Surrogate-model predictions

* orthorhombic vanadium monoboride (010)/hexagonal tungsten carbide (10-11) interface: surrogate r2SCAN+rVV10 ideal work of separation (W_sep) 5.2 J m-2
* Fm-3m Ac(111) on Pmmn Cu3Sn(100): surrogate r2SCAN+rVV10 ideal work of separation (W_sep) 2.2 J m-2
* fcc copper(100)/orthorhombic Y3TaO7(110) interface: surrogate r2SCAN+rVV10 (remark: this method failed a lab check: work of separation) ideal work of separation (W_sep) 1.3 J m-2
* hexagonal AuSn(10-10)/fcc thorium(111) interface: surrogate r2SCAN+rVV10 ideal work of separation (W_sep) 2.4 J m-2
* hexagonal magnesium(10-10)/B2 ErMg(110) interface: surrogate r2SCAN+rVV10 ideal work of separation (W_sep) 1.7 J m-2
* perovskite Ti3AlC(110)/Ruddlesden-Popper Ba2ZrS4(001) interface: surrogate r2SCAN+rVV10 (remark: this method failed a lab check: work of separation) ideal work of separation (W_sep) 1.7 J m-2
* Fm-3m Au(110) on Pm-3m ZrRh3(100): surrogate r2SCAN+rVV10 ideal work of separation (W_sep) 3.8 J m-2
* cubic Nb3Pt(100)/C15 LuIr2(100) interface: surrogate r2SCAN+rVV10 ideal work of separation (W_sep) 5.3 J m-2
* tetragonal potassium tetrachloroplatinate (001)/orthorhombic dicalcium stannide (100) interface: surrogate r2SCAN+rVV10 ideal work of separation (W_sep) 1.2 J m-2
* tetragonal titanium aluminide (101)/hexagonal LaGa2(0001) interface: surrogate r2SCAN+rVV10 ideal work of separation (W_sep) 2.8 J m-2
* bcc tantalum(100)/tetragonal yttrium pyrogermanate (001) interface: surrogate r2SCAN+rVV10 (remark: this method failed a lab check: work of separation) ideal work of separation (W_sep) 3 J m-2
* Cmcm TaB(111) on Fm-3m TaC(100): surrogate r2SCAN+rVV10 ideal work of separation (W_sep) 3.1 J m-2
* orthorhombic calcium sulfate (010)/ε-ZnO2H2(001) interface: surrogate r2SCAN+rVV10 ideal work of separation (W_sep) 1 J m-2
* P63/mmc MnSb(10-10) on Pnnm InS(010): surrogate r2SCAN+rVV10 (remark: this method failed a lab check: work of separation) ideal work of separation (W_sep) 1.1 J m-2
* tin(100) on lithium phosphate (010): surrogate r2SCAN+rVV10 (remark: this method failed a lab check: a work of adhesion's change between two substrates) separation work 0.3 J m-2
* orthorhombic Ru5Si3(110)/fcc nickel(111) interface: surrogate r2SCAN+rVV10 ideal work of separation (W_sep) 4.1 J m-2